an ML model of a dielectric-dependent hybrid+SOC gives La$_{0.5}$Y$_{0.5}$Sc$_{0.75}$Lu$_{0.25}$O$_{3}$/YSc$_{x}$Lu$_{1-x}$O$_{3}$ (x = 0.5) (substrate: LaScO$_{3}$(001)) (remark: this method failed a lab check) an electron barrier from the first layer into the second of 0.38 eV.

ML-r2SCAN+rVV10 gives amorphous Si80Y20 oxide (remark: a learned potential made the glass) a Young's modulus of 71 GPa.

ML-r2SCAN+rVV10 with HSE06 band edges gives the NiAl (110)/wolframite-type MgWO$_{4}$ (010) interface an electron barrier of 0.63 eV.

ML-r2SCAN+rVV10 gives Fm-3m LiF(100) on P63mc AlN(10-10), fit 2 (remark: this method failed a lab check) a work of separation of 0.97 J/m².

ML-DFT-r2SCAN predicts that a neutral vacancy on the Rh sublattice in RhBiSe$_{3}$ (space group Pnma, #62) (Rh-rich) has a formation energy of 2.51 eV.

ML-DFT-r2SCAN gives the Al$_{2}$Ni$_{3}$Mg$_{2}$(110) surface (space group I4/mmm, #139) a work function of 4.28 eV.

ML-HSE06+SOC predicts that GaAs$_{1-x}$Sb$_{x}$ (x = 0.6875)/Al$_{0.125}$Ga$_{0.875}$As$_{0.75}$Sb$_{0.25}$ (substrate: GaAs(110)) (remark: this method failed a lab check) has an electron barrier from the first layer into the second of 0.16 eV.

ML-r2SCAN+rVV10 predicts that melt-quenched amorphous Te-Cu (35 at.% Cu, balance Te) (remark: a learned potential made the glass) has a density of 6.13 g/cm³.